Estimates, from a fitted model

Columns: ML-estimated thermal conductivity λ [W/(m K)]; ML-estimated atomic volume [Å³]
BaSn6SeS6 | 0.50 26.2
GaS0.53Se0.47 | 8.7 22.8
KAgTe | 1.03 30.5
Re3Te4Cl | 1.30 26.1
Hf0.94Mo0.06I4 | 0.62 40.2
Cu3SnP7 | 3.26 17.91
Cs3LiFeTe3 | 0.76 40.5
Ag2EuGeO4 | 1.68 14.77
KNiBi | 5.0 29.1
AlTe3Ge | 1.05 29.6
Cs2Mo2NO7 | 1.01 19.31
KB4.536S1.134 | 15.9 12.63
NaSeNO2 (space group P2_1/c) | 1.87 14.85
LiRhS2 | 4.69 15.62
TlGa3Te3Se2 | 0.70 29.3
CrSiS3 | 2.78 19.18
ZnAsS | 3.96 20.8
AlHS2 | 6.8 18.56
Gd2.964Co0.036Fe5O12 | 4.47 12.09
Pb2BrCl5 | 0.480 28.0
Ti4NbBi2 | 2.87 19.71
Sn3Se3S2 | 1.71 25.0
SnSe3 | 1.53 26.1
La2Ga3NO6 | 2.62 13.95